We used a machine-learned model to estimate what the named method would give for every value below; these are not calculations or measurements. Some random noise has been added.

At the ML-predicted r2SCAN level, the work of adhesion (energy per area to part the interface into relaxed surfaces, leaving the impurity where the energy is lower) for Bi(0001) deposited over 2.4 atoms/nm² of C on W-ended CuAl2-type W2B(001) (remark: not checked against measurements) is 1.6 J/m2.
As for C at a site normally held by Ge at the interface of Cu on Ge(110) (remark: an idealized interface), the interfacial segregation energy with ML-predicted r2SCAN comes out at -0.5 eV.
Q: What is the ML-predicted r2SCAN+rVV10 relaxed work of separation (impurity left on the energetically preferred surface) for TiAl(101) on CaZrO3(001) (orthorhombic perovskite structure) with a sheet density of 6.5e14 O atoms per cm² trapped beneath the film (remark: this method failed a lab check: a work of adhesion's change between two substrates)? A: 1.5 J/m².
For an interface holding P at 3/4 monolayer coverage between Au(111) and NbN(001) (rock salt structure) (remark: this method has passed no lab check, and failed one on pairs that react), the ML-predicted r2SCAN+rVV10 relaxed separation work is 1.5 J/m².
With exchange and correlation described by ML-predicted r2SCAN, the bulk-to-interface segregation energy for an interstitial Li atom at the interface between Mo2C and SiGe(001) (remark: an idealized interface) is -1.4 eV.
For the neutral complex binding energy of a single Sb atom replacing Ge with the B-on-Ge substitution as its nearest neighbour in SiGe, ordered as zinc blende (the real alloy is random), ML-predicted HSE06 yields 1.5 eV.
As for the defect in Ge made by adding interstitial Mn to a cluster of two S substituted next to a vacancy (remark: all defects neutral), the stepwise interstitial binding energy with ML-predicted HSE06 comes out at about 3.3 eV.
This section concerns one Co atom in place of a host In atom paired with the In monovacancy at nearest-neighbour distance in bixbyite In2O3, whose binding energy (cost of moving the two defects far apart, all species neutral) in ML-predicted HSE06 is 0.5 eV.
Within the ML-predicted r2SCAN approximation, the segregation energy (energy change on moving the dopant from inside the semiconductor to its most stable interface site) for an interface between YSi and Ge(001) containing a single Se atom replacing Ge (remark: an idealized interface) takes the value about -3.0 eV.
System: one Sc atom in place of a host In atom next to B at an interstitial site in In2O3; functional: ML-predicted HSE06; binding energy (neutral pair relative to its separate neutral parts, positive if bound): 0.4 eV.
When Cr(110) on Pb-ended tetragonal perovskite-type PbTiO3(100) with 13.3 atoms/nm² of P between them (remark: this method failed a lab check: a work of adhesion's change between two substrates) is treated with ML-predicted r2SCAN+rVV10, the film-substrate work of separation (including relaxation, with the impurity remaining on the surface where it is more stable) is about 0.6 J/m².
At the ML-predicted HSE06 level, the defect binding energy (pair and separate parts all uncharged, positive means bound) for the 1NN complex of a vacancy left by a missing Ge atom with substitutional Br on the Ge site in SiGe is 2.9 eV.
When the defect in silicon made by adding the Cr interstitial to the vacancy-dopant cluster Sb2V is treated with ML-predicted HSE06, the interstitial binding energy (relative to the existing neutral cluster and a distant neutral interstitial, positive if bound) is 2.49 eV.
